Calculated results with some random noise added

According to approximate HSE, a H–Al defect pair (Hᵢ–Al_Hf) in orthorhombic HfO₂ (Pca2₁, no. 29) has an association energy for (Al_Hf-Hᵢ)′′ from Al_Hf′ + Hᵢ′ (isolated defects minus complex) of 0.18 eV.